Neither calculated nor measured, every value below is a machine-learned model's estimate of what the named method would find. Some random noise has been added.

For an interface holding 0.55 ML of F between Pd(001) and Pd-ended delafossite-type PdCoO2(0001) (remark: this method has passed no lab check, and failed one on pairs that react), we find the ML-r2SCAN+rVV10 relaxed separation work to be about 1.9 J/m².
The ML-r2SCAN+rVV10 separation energy per unit area (after relaxation, impurity kept on the side that minimizes the energy) for the Ni(001)-on-Y2SiO5(-111) (X2 oxyorthosilicate structure) interface carrying F at an areal density of 9.2 nm^-2 (remark: this method failed a lab check: a work of adhesion's change between two substrates) is 1.7 J/m2.
We report the ML-r2SCAN+rVV10 relaxed separation work for an overlayer of Zn(0001) on orthorhombic perovskite-type LaScO3(100) with 7.3e14 atoms/cm² of O at the buried interface (remark: this method failed a lab check: a work of adhesion's change between two substrates) as 1.60 J/m2.
In ML-r2SCAN, the relaxed adhesion energy (work per area to split the interface, minimized over which surface keeps the impurity) associated with a film of Cu(001) on ζ-Fe2N-type V2C(111) with C at 3.4 atoms per nm² at the interface (remark: not checked against measurements) is 2.6 J/m².
The ML-r2SCAN number for the relaxed separation work (lower of the values for leaving the impurity on the film or on the substrate) of In(101) bonded to sinoite-type Si2N2O(010) with C at a dose of 5.8e14 cm^-2 in between (remark: not checked against measurements) is 0.1 J/m².
With the ML-r2SCAN+rVV10 functional, the relaxed separation energy per unit area for Al3Sc(111) on IrO2(110) (rutile structure) with 1/2 ML of F between them (remark: this method has passed no lab check, and failed one on pairs that react) works out to 3.4 J/m2.
Note that the ML-r2SCAN relaxed film-substrate work of separation for Pb(001) in contact with TiO2-ended cubic perovskite-type SrTiO3(001) across an interface containing Zr at an areal density of 8.2 nm^-2 (remark: not checked against measurements) is about 2.2 J/m2.
Estimated relaxed work of adhesion for molybdenum disilicide-type MoSi2(001) coated with TiN(001), with Cl impurities at 4.9e14 cm⁻² at the boundary (remark: not checked against measurements) (ML-r2SCAN): 0.05 J/m².
The relaxed work of separation (impurity left on the energetically preferred surface) obtained with ML-r2SCAN for Sn(100) bonded to HfN(001) (rock salt structure) with a sheet density of 8.0e14 H atoms per cm² in between (remark: not checked against measurements) is 0.9 J/m2.
Entry for a film of Cu(111) on Ni2Si(210) (Co2Si structure) with a sheet density of 6.4e14 N atoms per cm² at the interface (remark: not checked against measurements): ML-r2SCAN separation energy per unit area (after relaxation, impurity kept on the side that minimizes the energy) = 1.9 J/m2.
We consider an overlayer of Ir(001) on Ta3N5(011) (pseudobrookite structure) with an amount of N equivalent to 1.25 ML at the buried interface (remark: this method failed its lab check), for which the ML-r2SCAN+rVV10 relaxed work of adhesion is about 0.5 J/m².
The short answer is that the ML-r2SCAN relaxed work of separation (cost per unit area of detaching the film, with the impurity on the more favourable face) for the Pt(111)/TiO2(110) (rutile structure) stack with O at a dose of 1.4e15 cm^-2 between the layers (remark: not checked against measurements) is 0.1 J/m².
With ML-r2SCAN+rVV10, the work of separation after relaxation for ZrSiO4(101) (zircon structure) covered first with 7.4e14 atoms/cm² of O and then with Sn(100) (remark: this method failed a lab check: a work of adhesion's change between two substrates) is about 1.3 J/m2.
The ML-r2SCAN+rVV10 functional places the relaxed work of separation (impurity left on the energetically preferred surface) for the interface between Co(0001) and Al-ended 211 MAX-type Ti2AlN(0001) containing 7.3e14 Al atoms per square centimetre (remark: this method has passed no lab check, and failed one on pairs that react) at 1.80 J/m2.
The work of separation after relaxation that ML-r2SCAN assigns to the W(110)/YAlO3(010) (orthorhombic perovskite structure) boundary decorated with 0.19 ML of S (remark: not checked against measurements) is 1.48 J/m2.
[ML-r2SCAN+rVV10] The separation energy per unit area (after relaxation, impurity kept on the side that minimizes the energy) for Al(111) on MoO2(010) (tugarinovite structure) with 6.2 atoms of P per square nanometre where the two meet (remark: this method has passed no lab check, and failed one on pairs that react) is 2.4 J/m2.
